Compound; Theory; Remark; Unrelaxed work of adhesion [J/m²]
Ir3Ti on top of hafnium oxide; ML-DFT-r2SCAN; a learned potential made the glass; 2.60
PbPt on amorphous HfO2 with 7 O/nm² between them; ML-DFT-r2SCAN; a learned potential made the glass; 2.33
Pb3Ca on amorphous ZrO2; ML-DFT-r2SCAN; a learned potential made the glass; 1.54
crystalline MoHfC2 on top of alumina, with 4.5 O/nm² at the interface; ML-DFT-r2SCAN; a learned potential made the glass; 2.61
Hf3Y on amorphous HfO2; ML-DFT-r2SCAN; a learned potential made the glass; 3.64
Hf3Be on top of alumina; ML-DFT-r2SCAN; a learned potential made the glass; 3.79
crystalline YZrN2 on amorphous Al2O3 with 7 O/nm² between them; ML-DFT-r2SCAN; a learned potential made the glass; 3.44
Au3Y on top of hafnium silicate; ML-DFT-r2SCAN; a learned potential made the glass; 1.33
largely disordered SrTi on top of zirconia, with 7 O/nm² at the interface; ML-DFT-r2SCAN; a learned potential made the glass; 3.59
crystalline Hf3ScN4 on amorphous Al2O3; ML-DFT-r2SCAN; a learned potential made the glass; 1.21
crystalline NbTa on top of hafnium oxide; ML-DFT-r2SCAN; a learned potential made the glass; 3.16
largely disordered Y3Cr on top of hafnium silicate, with 4.5 O/nm² at the interface; ML-DFT-r2SCAN; a learned potential made the glass; 3.06
largely disordered Pd3Re on amorphous HfSiO4 with 7 O/nm² between them; ML-DFT-r2SCAN; a learned potential made the glass; 1.35
TiN on amorphous HfO2; ML-DFT-r2SCAN; a learned potential made the glass; 2.20
crystalline Al3HfC4 on amorphous ZrO2 with 7 O/nm² between them; ML-DFT-r2SCAN; a learned potential made the glass; 3.14
CoIr on top of hafnium oxide, with 7 O/nm² at the interface; ML-DFT-r2SCAN; a learned potential made the glass; 2.17
Sb3Au on amorphous HfO2 with 7 O/nm² between them; ML-DFT-r2SCAN; a learned potential made the glass; 2.51
GaTi on top of silica; ML-DFT-r2SCAN; a learned potential made the glass; 0.78
crystalline MoNbC2 on top of hafnium silicate, with 7 O/nm² at the interface; ML-DFT-r2SCAN; a learned potential made the glass; 1.29
crystalline tantalum carbide on top of alumina, with 2 O/nm² at the interface; ML-DFT-r2SCAN; a learned potential made the glass; 3.17
crystalline NbW on amorphous HfO2 with 7 O/nm² between them; ML-DFT-r2SCAN; a learned potential made the glass; 3.00
YZr on top of hafnium oxide; ML-DFT-r2SCAN; a learned potential made the glass; 3.63
crystalline HfMoC2 on top of hafnium oxide, with 2 O/nm² at the interface; ML-DFT-r2SCAN; a learned potential made the glass; 3.74
crystalline NbZr on top of alumina; ML-DFT-r2SCAN; a learned potential made the glass; 3.66